ML-r2SCAN+rVV10 gives BaHf₄Se₈ in R3̄m, No. 166 a ρλ figure of merit along the worst transport axis of 294 ×10⁻¹⁶ Ω m².
ML-r²SCAN gives MgNiB4 in Cmmm an optical reflectivity R at 633 nm of 41.9 %.
ML-r²SCAN predicts that Ca₂Ti₅CO₁₂ in P4̄2₁m, No. 113 has a hole polaron binding energy of 395 meV.
ML-r2SCAN+rVV10 predicts that Sn₈SbTe₆AsSe₄ in I4mm, No. 107 has a bandgap calculated with spin–orbit coupling (SOC) of 0.00 eV.
ML-GGA-PBEsol gives TaCoSi2 in Immm a maximum local magnetic moment of 0.204 Bohr magnetons.
ML-r²SCAN predicts that Nb₂Ti₆Al in C2/m, No. 12 has an optical reflectivity R at 550 nm of 56.0 %.
ML-r2SCAN shifted to the HSE06 gap predicts that Ag₂Ga₂O₃S in R3m, No. 160 has a double refraction for 589 nm light of 0.110.
ML-r²SCAN predicts that Tm₄HfRuN₄O₄ in P1̄, No. 2 has an electron polaron effective mass of 2.32 m0.
ML-r2SCAN+rVV10 predicts that hexagonal YSi₂ (101̄0) on top of V₂AlC (0001), fit 2 has a contact potential across the interface of -0.30 eV.
ML-r2SCAN+SOC gives BeAs2N4 in Cmme a SOC-induced valence-band spin splitting of 0.00 meV.
ML-r²SCAN gives Y₄Ru₃Rh in P4/mmm, No. 123 a transverse speed of sound of 2.49 km/s.
ML-r²SCAN predicts that Ir2InGa in P4/mmm has a lowest plasmon frequency of 18.4 eV.
ML-r2SCAN+rVV10 gives Mg₂NbGe₂Te₂Se₃ in P2₁, No. 4 a plasmonic FOM (−Re ε/Im ε) at 633 nm of 0.00.
ML-r²SCAN predicts that MgNiIn₂ in P4/mmm, No. 123 has a smallest eigenvalue of the unscreened plasma frequency tensor of 6.58 eV.
ML-r²SCAN gives ReRh₂Zn in C2/m, No. 12 an imaginary part of the interband dielectric function at 3 eV of 21.9.
ML-r2SCAN shifted to the HSE06 gap predicts that BaLaMgNbO6 in F-43m has a static refractive index n(0) of 2.10.
ML-r²SCAN gives YVO₄ in I4₁/a, No. 88 an electron polaron effective mass of 7.8 m0.
ML-HSE gives CsTiTaO₅ in Pnma, No. 62 a volume of 16.3 Å^3/atom.
ML-r²SCAN predicts that Cs₂XeF₆ in Cmce, No. 64 has a universal anisotropy factor A_U of 0.44.
ML-r2SCAN0 gives a neutral O vacancy in HfSiO4 in I41/amd a change in net spin moment caused by a single vacancy of 0.000 Bohr magnetons.
ML-r2SCAN+U predicts that Mn₈CrSi₁₅O₄₀ in P1, No. 1 has an E of 168 GPa.
ML-r2SCAN+rVV10 predicts that Ba4Sb2Se in P31m has a transverse speed of sound of 1.74 km/s.
ML-r²SCAN predicts that NbVMoRu in F-43m has a volume-normalised absorption cross-section of a small spherical particle in water over 700–1350 nm of 2.55 μm²/μm³.
ML-r²SCAN gives MgPd₄GaAl₂ in R3̄m, No. 166 an optical reflectivity R at 450 nm of 30.8 %.